Output of a DFT surrogate for real and hypothetical materials (not first-principles results)

Within ML-r2SCAN+rVV10 with HSE06 band edges, AlAs(111)B on top of Li₂O(111), fit 2 is found to have an Ev(AlAs) - Ev(Li₂O) of 1.84 eV.
Cmcm KCuO2(010) on I4/mmm Ba2ZnN2(001) was studied in ML-r2SCAN+rVV10 with HSE06 band edges, where its Ev(KCuO₂) - Ev(Ba₂ZnN₂) equals -2.40 eV.
Fd-3m MgAl2O4(110) on I41/amd HfSiO4(101) was studied in ML-r2SCAN+rVV10 with HSE06 band edges, where its Ev(MgAl₂O₄) - Ev(HfSiO₄) equals 0.09 eV.
MgTe(112̄0) on top of SrPdS₂(110) (Cmcm) was studied in ML-r2SCAN+rVV10 with HSE06 band edges, where its Ev(MgTe) - Ev(SrPdS₂) equals -0.08 eV.